compound	symmetry	theory	long-wavelength birefringence
CaIn3F6	Cmmm, no. 65	ML-r2SCAN shifted to the HSE06 gap	0.50
KAuS	Cmcm	ML-r2SCAN+rVV10 shifted to the HSE06 gap	0.38
Rb3TcF7	Cm, no. 8	ML-r2SCAN+rVV10 shifted to the HSE06 gap	0.0099
Be2Ga5Si2BAs10	I-4, no. 82	ML-r2SCAN+rVV10 shifted to the HSE06 gap	0.0189
AcTa3O9	C2/m, no. 12	ML-r2SCAN+U shifted to the HSE06 gap	0.044
B11H12CoMoN2O9P2	P-1, no. 2	ML-r2SCAN+rVV10 shifted to the HSE06 gap	0.165
Mg2SeBr2	R-3m, no. 166	ML-r2SCAN+rVV10 shifted to the HSE06 gap	0.030
KYAs2S6	P-1, no. 2	ML-r2SCAN shifted to the HSE06 gap	0.207